Predictions of a model fitted to DFT:

[ML-DFT (r2SCAN)] monoclinic BaCuMnSe3 (barium copper manganese selenide) [No. 11]: position of the reflectivity dip = 630 nm
[ML-DFT (r2SCAN)] orthorhombic Fe3Mo3B4 (iron molybdenum boride) [No. 38]: unscreened Drude plasma energy = 3.1 eV
[ML-r²SCAN+rVV10] Cr2ZnN [Pnma]: electrical resistivity times electron mean free path (ρ·λ) for transport along the best axis = 34 ×10⁻¹⁶ Ω m²
[ML-DFT (r2SCAN)] monoclinic Ba3CeO6 (barium cerium oxide) [No. 14]: stiffness coefficient c13 = 62 GPa
[ML-r²SCAN + spin-orbit coupling] RbLi2YF6 [R-3]: VB spin-splitting coefficient α = 0.000 eV Å
[ML-DFT (r2SCAN)] SrLaMg2Co [P4/mmm]: resistivity × MFP, worst axis = 31 ×10⁻¹⁶ Ω m²
[ML-r²SCAN+rVV10 shifted to the HSE06 gap] monoclinic HfP2Se7 [No. 5]: photon energy hν at the 1 per micron onset of direct absorption = 2.0 eV
[ML-DFT (r2SCAN)] Ca2(GeN2)Cl2 [C2/m]: predicted smallest valence-to-conduction band separation at the same k-point = 3.7 eV
[ML-DFT (r2SCAN)] monoclinic intermetallic Ta3Sr7 [No. 12]: Im(ε) at 633 nm = 12
[ML-r²SCAN+rVV10 and r²SCAN] RaIF [P4/nmm]: effective LO phonon energy ħω_LO = 23 meV
[ML-r²SCAN shifted to the HSE06 gap] trigonal SrCd2P2 (strontium cadmium phosphide) [No. 164]: long-wavelength limit of the optical refractive index n_∞ = 3.1
[ML-DFT (r2SCAN)] tetragonal intermetallic Ni6Cu2Al [No. 136]: binding energy per atom relative to free atoms (SOC included) = 4.5 eV atom⁻¹
[ML-DFT (r2SCAN)] Rb2PO3F [P2]: m*_pol (electron) = 1.5 m0
[ML-DFT (r2SCAN)] tetragonal intermetallic Ca2RbAu2 [No. 127]: hydrostatic bulk modulus = 31 GPa
[ML-DFT (r2SCAN)] AgAl3As2Se2 [P-4m2]: maximum longitudinal piezoelectric stress coefficient = 0.1 C/m2
[ML-DFT (r2SCAN)] orthorhombic Y3Si4Pd21Au12 [No. 20]: volume-specific absorption cross-section σ_abs/V of a small sphere in H₂O (400–700 nm) = 18 μm²/μm³
[ML-hybrid DFT (HSE06)] BaSrMg2O4 [Pnma]: electronic contribution to the polarizability = 12 Å³ per formula unit
[ML-r²SCAN shifted to the HSE06 gap + spin-orbit coupling] Rb2NaBiCl6 [Fm-3m]: refractive index at a wavelength of 589 nm = 1.9
[ML-r²SCAN and r²SCAN+rVV10] monoclinic Sr3Ge2P4 [No. 15]: highest polar LO phonon frequency = 377 cm^-1
[ML-r²SCAN+rVV10] cubic Zn4P (zinc phosphide) [No. 221]: position of the reflectivity dip = 494 nm
[ML-DFT (r2SCAN)] triclinic GaRbSb2O7 [No. 2]: stiffness coefficient c44 = 48 GPa
[ML-DFT (r2SCAN)] monoclinic intermetallic PtCo3 [No. 12]: lowest volume plasmon energy E_p = 17 eV
[ML-DFT (r2SCAN)] hexagonal ordered In0.25Ga0.75S [No. 194]: highest polar LO phonon frequency = 361 cm^-1
[ML-DFT (r2SCAN)] tetragonal intermetallic Yb2V4Ga3Al [No. 115]: N(E_F) = 0.9 per eV per atom
[ML-DFT (r2SCAN)] orthorhombic intermetallic MoCo3Ni3 [No. 35]: reflectivity at 650 nm = 66 %
[ML-DFT (r2SCAN)] orthorhombic Os12Zn5Al3TiCa6 [No. 62]: interband ε_2 at 0.75 eV = 46
[ML-DFT (r2SCAN)] orthorhombic intermetallic LuAu3 [No. 59]: lattice vibrational free energy at 50 K = 14 meV atom⁻¹
[ML-DFT (r2SCAN)] tetragonal Rh5Al15Ti6Hf7La [No. 123]: reflectivity at 650 nm = 57 %
[ML-DFT (r2SCAN)] tetragonal Pd3Ir12Ag9Ga9Mn [No. 123]: interband ε_2 at 0.5 eV = 69
[ML-DFT (r2SCAN)] Mg3Ga2 [P4/mbm]: shear wave velocity = 2.7 km/s
[ML-r²SCAN+rVV10] tetragonal CdZn2BeTe4 (cadmium zinc beryllium telluride) [No. 82]: bulk-to-shear modulus ratio = 2.1
[ML-DFT (r2SCAN)] tetragonal ordered Ta0.5Nb0.5Th [No. 123]: lowest volume plasmon energy E_p = 15 eV